Estimates from a network trained on simulations (not calculations):

compound, space group, system, functional, remark, result
ZrTe2 contact to ZrNCl monolayer, -, -, ML-r²SCAN+rVV10, -, ideal work of separation (unrelaxed) 0.21 J/m²
TaC (100) contact to WSi2N4 monolayer, -, -, ML-r²SCAN+rVV10 with HSE06 band edges, this method failed a lab check, Schottky barrier Φn 0.39 eV
cadmium iodide, "P-3m1, #164", -, ML-r²SCAN+U+rVV10 and HSE06, -, optical dielectric constant 4.75
Na2CaY4Mg5O18, Pmmn, -, ML-r²SCAN+U, -, G 66 GPa
BiInZn4O7, "P6_3/mmc, #194", "Zn hopping between interstitial positions, ion charge: 2, path: the easiest", ML-r²SCAN on a learned potential's paths, -, migration barrier 0.84 eV
Pt3Fe4O12, "P6_3/mmc, #194", -, ML-r2SCAN, without LO-TO splitting, ω_max(Γ) 710 cm^-1
amorphous Ni59Nb41 oxide, -, -, ML-r²SCAN+rVV10, a learned potential made the glass, formation energy per atom -2.31 eV/atom
In (001) contact to ZrSe2 monolayer, -, -, ML-r²SCAN+rVV10 with HSE06 band edges, this method failed a lab check, Schottky barrier Φn 0.24 eV
(110)-oriented GaCdAgS3 surface, "I-42d, #122", -, ML-r²SCAN+rVV10, -, E_vac − E_VBM 6.22 eV
c-BN (110) with a Mg2La overlayer, -, -, ML-r2SCAN, -, interfacial energy 2.66 J/m²
Hf2Te3As2Ir, Pmm2, -, ML-r2SCAN, -, G 35.2 GPa
Ag, Fm-3m, dilute Al solute, ML-r2SCAN, -, enthalpy of solution from the pure element -0.16 eV
amorphous Zn0.68Ga0.25Si0.07Ox, -, -, ML-r²SCAN+rVV10, a learned potential made the glass, Young's modulus E 91 GPa
(112)-oriented NiCoZn10Y12 surface, "Immm, #71", -, ML-r2SCAN, -, electron work function 3.32 eV
HfMg2S4, "P4_122, #91", -, ML-r²SCANh, -, formation energy from the elements -1.75 eV/atom
NbSc2C2, "C2/c, #15", -, ML-r2SCAN, -, formation energy from the elements -0.69 eV/atom
Sn (100)/VN (100) interface, -, -, ML-r²SCAN+rVV10, this method failed a lab check, work of interfacial separation 0.92 J/m²
"interface of Ge0.28125Si0.71875 with Ge, strained to Si0.75Ge0.25 (001)", -, -, ML-HSE06+SOC, this method failed a lab check, CBM of Ge relative to Si0.71875Ge0.28125 0.33 eV
PdS2O5, "C2/c, #15", -, ML-r2SCAN, -, electronic contribution to the dielectric constant from r2SCAN 3.79
ZrCuBiS4, "Imma, #74", -, ML-r²SCAN+rVV10, -, "isotopically pure average lattice thermal conductivity at 300 K (r2SCAN, BTE) 2.27 W/(m·K)"
Np3La3S4I6O2, "P4mm, #99", -, ML-r²SCAN+rVV10, -, valence-band hole effective mass 8.9 m_0
ordered In0.25Ga0.75Sb, "P-43m, #215", "point defect Ga_In, in the growth that favours it most", ML-r²SCAN+rVV10 with HSE06 band edges, further charges may be stable, defect formation enthalpy with the Fermi energy at midgap -0.06 eV
SnAlBaH, "P3m1, #156", -, ML-r2SCAN, -, valence-band hole effective mass 0.36 m_0
Lu2MgSi7Sn, C2, -, ML-r²SCAN+rVV10, -, formation energy from the elements -0.26 eV/atom